Surrogate-model predictions

La<sub>2</sub>O<sub>2</sub>S (01-11)/AgScSe<sub>2</sub> (10-14) was studied in ML-estimated r²SCAN+rVV10, where its ideal work of separation (W<sub>sep</sub>) equals 1 J/m2. BaPdS<sub>2</sub> (110)/AlO<sub>2</sub>H (100) was studied in ML-estimated r²SCAN+rVV10, where its ideal work of separation (W<sub>sep</sub>) equals 0.4 J/m2. SrNb<sub>4</sub>O<sub>6</sub> (001)/Pd<sub>3</sub>Sn (100) was studied in ML-estimated r²SCAN+rVV10, where its ideal work of separation (W<sub>sep</sub>) equals 1.9 J/m2. Within ML-estimated r²SCAN+rVV10, Cc Cu2SiS3(010) on Pm-3m Sr3BiN(110) is found to have an ideal work of separation (W<sub>sep</sub>) of 1.2 J/m2. Within ML-estimated r²SCAN+rVV10, Ru<sub>7</sub>B<sub>3</sub> (0001)/Yb (111) is found to have an ideal work of separation (W<sub>sep</sub>) of 3.7 J/m2. Within ML-estimated r²SCAN+rVV10, R-3m Ti5Al2C3(0001) on I41/amd Sn(100) is found to have an ideal work of separation (W<sub>sep</sub>) of 3.2 J/m2. Within ML-estimated r²SCAN+rVV10, Cu<sub>2</sub>GeTe<sub>3</sub> (010)/rhombohedral CuAlO<sub>2</sub> (01-12) (remark: this method failed a lab check: work of separation) is found to have an ideal work of separation (W<sub>sep</sub>) of 0.6 J/m2. FeNi<sub>3</sub> (110)/CsBr (110) was studied in ML-estimated r²SCAN+rVV10 (remark: this method failed a lab check: work of separation), where its ideal work of separation (W<sub>sep</sub>) equals 0.6 J/m2. Within ML-estimated r²SCAN+rVV10, Ag<sub>2</sub>GeS<sub>3</sub> (010)/Ca<sub>2</sub>SnO<sub>4</sub> (010) is found to have an ideal work of separation (W<sub>sep</sub>) of 1.1 J/m2. Ag<sub>5</sub>SbS<sub>4</sub> (110)/hexagonal BN (0001) was studied in ML-estimated r²SCAN+rVV10, where its ideal work of separation (W<sub>sep</sub>) equals 0.3 J/m2. ZrTe<sub>3</sub> (001)/BaHCl (001) was studied in ML-estimated r²SCAN+rVV10 (remark: this method failed a lab check: work of separation), where its ideal work of separation (W<sub>sep</sub>) equals 0.2 J/m2. Within ML-estimated r²SCAN+rVV10, TiAl<sub>3</sub> (101)/Mo (111) is found to have an ideal work of separation (W<sub>sep</sub>) of 4.4 J/m2. I4/mmm In(110) on I41/amd LuVO4(110) was studied in ML-estimated r²SCAN+rVV10 (remark: this method failed a lab check: work of separation), where its ideal work of separation (W<sub>sep</sub>) equals 0.4 J/m2. Within ML-estimated r²SCAN+rVV10, MgPd (100)/Rb<sub>2</sub>ZnCl<sub>4</sub> (001) (remark: this method failed a lab check: work of separation) is found to have an ideal work of separation (W<sub>sep</sub>) of 0.5 J/m2. Pt<sub>2</sub>B (0001)/KLaS<sub>2</sub> (0001) was studied in ML-estimated r²SCAN+rVV10 (remark: this method failed a lab check: work of separation), where its ideal work of separation (W<sub>sep</sub>) equals 0.5 J/m2. a film of Cd (0001) on YSi (010) was studied in ML-estimated r²SCAN+rVV10 (remark: this method has passed no lab check, and failed one on pairs that react), where its separation work equals 1.5 J/m2. Within ML-estimated r²SCAN+rVV10, CoAl (100)/SrPd<sub>5</sub> (0001) is found to have an ideal work of separation (W<sub>sep</sub>) of 5 J/m2. Within ML-estimated r²SCAN+rVV10, Bi<sub>2</sub>Ru<sub>2</sub>O<sub>7</sub> (111)/Ag (111) is found to have an ideal work of separation (W<sub>sep</sub>) of 1.2 J/m2. TiRu (110)/RuAl<sub>2</sub> (111) was studied in ML-estimated r²SCAN+rVV10 (remark: this method failed a lab check: work of separation), where its ideal work of separation (W<sub>sep</sub>) equals 3.5 J/m2. Pm-3m Fe4N(100) on Fm-3m HoS(100) was studied in ML-estimated r²SCAN+rVV10, where its ideal work of separation (W<sub>sep</sub>) equals 2.5 J/m2. NbAs (103)/TlInS<sub>2</sub> (0001) was studied in ML-estimated r²SCAN+rVV10 (remark: this method failed a lab check: work of separation), where its ideal work of separation (W<sub>sep</sub>) equals 0.5 J/m2. Within ML-estimated r²SCAN+rVV10, tetragonal YSi<sub>2</sub> (001)/IrO<sub>2</sub> (101) is found to have an ideal work of separation (W<sub>sep</sub>) of 3.9 J/m2. Within ML-estimated r²SCAN+rVV10, TbZn (111)/Al (111) is found to have an ideal work of separation (W<sub>sep</sub>) of 2.3 J/m2. P42/mnm GeO2(100) on I-42d CuPN2(101) was studied in ML-estimated r²SCAN+rVV10, where its ideal work of separation (W<sub>sep</sub>) equals 1.3 J/m2.